tetragonal Fe3SiSe4 (No. 121), (001) surface plane
functional: ML-BEEF-vdW, on RPBE's structures
adsorption energy ΔE_H calculated with the BEEF-vdW functional: 0.16 eV

orthorhombic Nb-W-Mo compound Nb14WMo (No. 65), (110) surface plane
functional: ML-RPBE
nitrogen adsorption energy calculated with the RPBE functional: -2.12 eV